{"compound": "F-43m SiGe(110) on P63/mmc BN(0001)", "method": "ML-r2SCAN+rVV10 with HSE06 band edges", "valence band offset of the film with respect to the substrate [eV]": 1.8}
{"compound": "Pa-3 MgTe2(110) on Pm-3m BaSnO3(110), fit 2", "method": "ML-r2SCAN+rVV10 with HSE06 band edges", "valence band offset of the film with respect to the substrate [eV]": 2.5}
{"compound": "cubic LiBr(110)/rhombohedral Sb2Te3(0001) stack", "method": "ML-r2SCAN+rVV10 with HSE06 band edges", "valence band offset of the film with respect to the substrate [eV]": -2.4}
{"compound": "hexagonal MoS2(0001)/rhombohedral Bi2Te3(0001) stack", "method": "ML-r2SCAN+rVV10 with HSE06 band edges", "valence band offset of the film with respect to the substrate [eV]": -0.3}
{"compound": "cubic NaCl(110)/orthorhombic PdP2O6(010) stack", "method": "ML-r2SCAN+rVV10 with HSE06 band edges", "valence band offset of the film with respect to the substrate [eV]": 1.0}
{"compound": "stannite Ag2ZnSnS4(001)/orthorhombic Sb2S3(100) stack", "method": "ML-r2SCAN+rVV10 with HSE06 band edges", "valence band offset of the film with respect to the substrate [eV]": 0.7}
{"compound": "trigonal ZrSe2(0001)/cubic SrSe(100) stack", "method": "ML-r2SCAN+rVV10 with HSE06 band edges", "valence band offset of the film with respect to the substrate [eV]": -0.4}
{"compound": "rhombohedral YOF(0001)/cubic Si(111) stack, coincidence cell 2", "method": "ML-r2SCAN+rVV10 with HSE06 band edges", "valence band offset of the film with respect to the substrate [eV]": -3.5}
{"compound": "cubic Na2Se(111)/rhombohedral LaAlO3(10-14) stack", "method": "ML-r2SCAN+rVV10 with HSE06 band edges", "valence band offset of the film with respect to the substrate [eV]": 2.2}
{"compound": "hexagonal AlN(11-20)/fergusonite NdNbO4(010) stack", "method": "ML-r2SCAN+rVV10 with HSE06 band edges", "remark": "4f levels left out", "valence band offset of the film with respect to the substrate [eV]": 1.4}
{"compound": "orthorhombic Ba2ZnSb2(010)/orthorhombic Ba2ZnAs2(110) stack", "method": "ML-r2SCAN+rVV10 with HSE06 band edges", "valence band offset of the film with respect to the substrate [eV]": 0.1}
{"compound": "tetragonal MgF2(100)/rhombohedral Te4O9(0001) stack", "method": "ML-r2SCAN+rVV10 with HSE06 band edges", "valence band offset of the film with respect to the substrate [eV]": -3.5}